According to ML-DFT-r2SCAN, a (001) slab of monoclinic USr4N4 in C2/m, monoclinic has a surface energy of 0.47 J/m^2.
According to ML-DFT-r2SCAN, a (100) slab of monoclinic ScB11In in C2/m, monoclinic has a surface energy of 1.55 J/m^2.
At the ML-DFT-r2SCAN level, the (10-11) surface of FeMg8Au6 in R-3 shows a surface energy of 0.96 J/m^2.
According to ML-DFT-r2SCAN, a (001) slab of triclinic C19H20O4 in P1, triclinic has a surface energy of 0.03 J/m^2.